# Neural-network predictions for real and hypothetical materials (not simulated directly)

With ML-DFT (r2SCAN), we obtain for tetragonal Hf$_3$Sc$_3$InN$_5$ (space group #139) a ρ(300 K) of 23 μΩ-cm.

With ML-r2SCAN+rVV10, we obtain for orthorhombic SrGe$_2$PN$_5$ (space group #19) a shear modulus G of 77 GPa.

Calculations on triclinic RbFeAs$_2$O$_7$ (space group #2) (temperature: 300) with ML-DFT (r2SCAN) yield an isotropic average of the lattice thermal conductivity tensor at 300 K without isotopic disorder (phonon Boltzmann equation, r2SCAN meta-GGA) of 1.5 W m⁻¹ K⁻¹.

With ML-hybrid DFT (HSE06), we obtain for amorphous Y$_{22.5}$Ta$_{7.7}$Al$_{6.6}$O$_{63.1}$ (remark: a learned potential made the glass) an estimated energy gap including band tails of 5.1 eV.

Calculations on P42/mnm NiF2(110) on R-3m RbDyO2(10-14) with ML-r2SCAN+rVV10 with HSE06 band edges (remark: 4f levels left out) yield a VBO (NiF$_2$ relative to RbDyO$_2$) of -1.9 eV.

With ML-DFT (r2SCAN), we obtain for a neutral vacant La site (Va$_\text{La}$) in orthorhombic LaPtAg (space group #62) (La-rich growth conditions) a formation energy of 3.8 eV.

With ML-r2SCAN+U and HSE06, we obtain for monoclinic Ba$_3$MnTe$_2$O$_9$ (space group #15) a low-frequency dielectric constant of 20.

With ML-r2SCAN+rVV10, we obtain for 1L-SnSe$_2$/Sb (01$\bar{1}$2) a work per unit area to rigidly separate the interface of 0.4 J/m2.

Calculations on orthorhombic Rb$_2$BaCeS$_4$ (space group #74) with ML-r2SCAN+rVV10 yield a m$_h$* of 1.6 mₑ.

Calculations on cadmium in gold at 800 K with ML-DFT (r2SCAN) yield a grain-boundary segregation free energy ΔG$_{seg}$ of -0.2 eV.

With ML-r2SCAN+rVV10, we obtain for the FeNi$_3$ (100) (Pm$\bar{3}$m)/Si (110) (Fd$\bar{3}$m) interface (remark: this method failed a lab check) a work of separation W$_{sep}$ of 4.2 J/m2.

With ML-r2SCAN+rVV10, we obtain for a (110) slab of monoclinic K$_2$CdSiTeS$_3$ (space group #8) a γ$_{surf}$ of 0.4 J/m2.

With ML-hybrid DFT (HSE06), we obtain for rhombohedral ScWO$_3$ (space group #148) an estimated energy gap of 2.4 eV.

Calculations on In0.4375Ga0.5625P/In0.0625Al0.9375As on GaP(001) with ML-HSE06 + SOC (remark: this method failed a lab check) yield a CBO (In$_{0.0625}$Al$_{0.9375}$As relative to In$_{0.4375}$Ga$_{0.5625}$P) of -0.4 eV.

With ML-DFT (r2SCAN), we obtain for Nb$_5$Sb$_4$ on GaN (0001) a γ$_{int}$ of 1.4 J/m2.

Calculations on NbPt$_2$ on ZnTe (110) with ML-r2SCAN with HSE06 band edges (remark: this method failed a lab check) yield an n-type barrier height of 1.1 eV.

Calculations on the InGaAs (In fraction 0.5)/MgSTe (Te fraction 0.375) heterojunction, strained to Zn$_{0.125}$Cd$_{0.875}$S (001) with ML-HSE06 + SOC (remark: this method failed a lab check) yield a VBO (In$_{0.5}$Ga$_{0.5}$As relative to MgS$_{0.625}$Te$_{0.375}$) of 0.9 eV.

Calculations on 1L-GaTe/Os (10$\bar{1}$0) with ML-r2SCAN+rVV10 yield a work per unit area to rigidly separate the interface of 1.6 J/m2.

With ML-HSE06 + SOC, we obtain for the Si$_{0.1875}$Al$_{0.8125}$/SiGe (Ge fraction 0.375) heterojunction, strained to Si$_{0.25}$Ge$_{0.75}$ (001) (remark: this method failed a lab check) a CBO (Si$_{0.625}$Ge$_{0.375}$ relative to Si$_{0.1875}$Al$_{0.8125}$) of 0.0 eV.

With ML-r2SCAN+U and HSE06, we obtain for rhombohedral CrWO$_3$ (space group #148) a low-frequency dielectric constant of 13.

Calculations on P63/mmc Tl(0001) on Fm-3m Na2Te(110) with ML-r2SCAN+rVV10 with HSE06 band edges (remark: this method failed a lab check) yield an n-type barrier height of 0.9 eV.

Calculations on 1L-PtS$_2$/CuZn (110) with ML-r2SCAN+rVV10 with HSE06 band edges (remark: this method failed a lab check) yield an n-type barrier height of 1.0 eV.

Calculations on a (10$\bar{1}$0) slab of rhombohedral FeF$_3$ (space group #167) (from the bulk band edges) with ML-hybrid DFT (HSE06) yield an ionisation energy of 12.0 eV.

With ML-DFT (r2SCAN), we obtain for a (001) slab of tetragonal Nb$_6$NiPd (space group #123) a γ$_{surf}$ of 2.3 J/m2.